Surrogate-model predictions

A-type La2O3, N_O-Cl_i pair by surrogate HSE06 (remark: shallow levels aren't counted) -> (+6/+5) level measured from the valence band maximum 1.11 eV
bulk 2H-MoS2, Ga replacing a Mo atom paired with a N atom occupying a S site by ML-predicted HSE06 -> binding energy (positive if they attract) (Ga_Mo(-1) + N_S(-1) → Ga_Mo–N_S(-2)) -0.17 eV
silicon, 1NN complex of a single Na interstitial with Cu occupying one Si site by estimated HSE06 (remark: shallow levels aren't counted) -> transition level above valence band (+1/0) 0.11 eV
alpha-quartz SiO2, first-neighbour pair formed by Sn at a site normally held by Si and Ga on the O sublattice by surrogate HSE06 -> binding energy (positive if they attract) (Ga_O(0) + Sn_Si(0) → Ga_O–Sn_Si(0)) 1.43 eV
rutile SnO2 [P42/mnm], C on the O site next to Hf in place of one Sn atom by estimated HSE06 -> binding energy for all-neutral constituents -0.02 eV
cubic BN, Al-on-B substitution with a single La atom replacing B as its nearest neighbour by estimated HSE06 -> defect-pair binding energy for Al_B(0) + La_B(+2) → Al_B–La_B(+2) 0.34 eV
polar orthorhombic HfO2, nearest-neighbor pair of interstitial O and O substituting for Hf by surrogate HSE06 -> neutral binding energy 1.32 eV
SiGe, ordered as zinc blende (the real alloy is random), complex of platinum substituting for silicon and antimony substituting for silicon by ML-predicted HSE06 -> fixed-charge binding energy for Pt_Si(-2) + Sb_Si(+1) → Pt_Si–Sb_Si(-1) 0.49 eV
monoclinic ZrO2, Mg-on-Zr substitution as a nearest neighbour of the Re_Zr substitutional defect by ML-estimated HSE06 -> binding energy associated with Mg_Zr(-2) + Re_Zr(+2) → Mg_Zr–Re_Zr(0) 1.03 eV
zinc-blende GaAs, 1NN complex of H at an interstitial site with the Be_Ga substitutional defect by estimated HSE06 -> charge-conserving binding energy for Be_Ga(-1) + H_i(+1) → Be_Ga–H_i(0) 0.74 eV
GaSb, Cu_Ga with a neighbouring V_Ga with charge 0, zinc-blende by ML-estimated r2SCAN -> migration barrier 1.27 eV
wurtzite GaN, C on N's site next to W on Ga's site by ML-predicted HSE06 -> energy lowering upon pairing, C_N(-1) + W_Ga(+1) → C_N–W_Ga(0) 1.04 eV
InGaZnO4, Ti_int [+1], ordered crystalline by surrogate HSE06 -> migration energy 1.11 eV
4H-SiC [P63mc], Ca on C's site next to F on C's site by ML-HSE06 -> binding energy when E_F lies at the conduction band's bottom 2.23 eV
C54 TiSi2, W_Si bound to a nearest-neighbour Si vacancy by ML-predicted r2SCAN -> hopping barrier for long-range diffusion 2.15 eV
tetragonal SrTiO3, nearest-neighbour configuration of Li occupying one Ti site and the V_Sr defect by ML-predicted HSE06 -> binding energy (attraction positive) for Li_Ti(-1) + v_Sr(-2) → Li_Ti–v_Sr(-3) 0.25 eV